Estimates, from a fitted model

Columns: ML-estimated bulk modulus [GPa]; ML-estimated formation enthalpy [eV per atom]
MnFeF5 = 52, -2.70
S0.4Cr0.6B = 189, -0.54
WSe0.06S1.94 = 58, -0.88
BaSr2Cu2Bi2O8 (space group I4/mmm) = 78, -1.94
La2C3.015N0.01 = 90, -0.34
Mg0.997Al1.998Cr0.002Mn0.003O4 = 201, -3.43
MgV2Zn2O8 = 106, -2.36
C2O3 = 12.9, -0.96
LiSi3 = 68, -0.08
Ni0.9Sb0.1 = 180, -0.10
Ti0.8V0.2H2 = 130, -0.43
Cs1.21Rb0.79 = 2.19, -0.07
Cr0.25Y0.75 = 51, 0.00
FeBr2.88I0.12 = 15.4, -0.66
In16IrS15 (space group Pm-3m) = 50, -0.66
Al4Cu3Pb2O11 = 88, -2.17